These calculated values have been blurred a little, so none is exact.

Applied to Ru migration by the vacancy mechanism in Ir (Fm-3m, fcc, on Ir's site, paired with a vacancy of Ir), approximate r2SCAN gives the energy of the highest saddle point for an impurity jump as 2.50 eV.
At the approximate r2SCAN level, the energy of the highest saddle point for an impurity jump for Mg migration by the vacancy mechanism in Au (Fm-3m, fcc, on Au's site, paired with a vacancy of Au) is about 0.08 eV.
Checked the approximate HSE06 energy of the highest saddle point for an impurity jump for V_Hf-mediated Nb_Hf diffusion in HfO2 (Pca21, orthorhombic, polar orthorhombic, triply negative) (remark: The r2SCAN search in the smaller supercell gave a path whose top lies 0.3 eV above this path's highest saddle in that same cell) and got 2.48 eV.
As for S migration by the vacancy mechanism in Y3Al5O12 (Ia-3d, garnet, on O's site, paired with a vacancy of O, charge +2), the energy of the highest saddle point for an impurity jump with approximate r2SCAN comes out at 0.73 eV.
The approximate r2SCAN functional places the energy of the highest saddle point for an impurity jump for Sn migration by the vacancy mechanism in Al2O3 (R-3c, corundum, on Al's site, paired with a vacancy of Al, charge -2) (remark: 1 of the search's elastic bands or relaxations gave no result, which could hide a lower path) at 1.77 eV.
Entry for S migration by the vacancy mechanism in In2O3 (Ia-3, bixbyite, on O's site, paired with a vacancy of O, charge +2): approximate r2SCAN energy of the highest saddle point for an impurity jump = about 2.2 eV.
With approximate r2SCAN, the energy of the highest saddle point for an impurity jump for V_Si-mediated Ge_Si diffusion in NiSi2 (Fm-3m, cubic, fluorite-type) is about 1.0 eV.
For V_As-mediated N_As diffusion in GaAs (F-43m, cubic, zinc-blende, singly negative) (remark: The lowest form's or the saddle's largest moves, in the smaller cell and then in HSE06, add up to over 0.8 Å, so HSE06's value is less sure), we find the approximate r2SCAN energy of the highest saddle point for an impurity jump to be 1.93 eV.
At the approximate r2SCAN level, the energy of the highest saddle point for an impurity jump for V_Te-mediated P_Te diffusion in CdTe (F-43m, cubic, zinc-blende, singly positive) is about 2.17 eV.
If you need the energy of the highest saddle point for an impurity jump for V_Rh-mediated Co_Rh diffusion in Rh (Fm-3m, cubic, fcc), approximate r2SCAN gives about 1.6 eV.
Estimated energy of the highest saddle point for an impurity jump for V_W-mediated Nb_W diffusion in W (Im-3m, cubic, bcc) (approximate r2SCAN): about 1.43 eV.
For the energy of the highest saddle point for an impurity jump of V_Zn-mediated Al_Zn diffusion in ZnSe (F-43m, cubic, zinc-blende, singly negative), approximate r2SCAN yields about 2.07 eV.
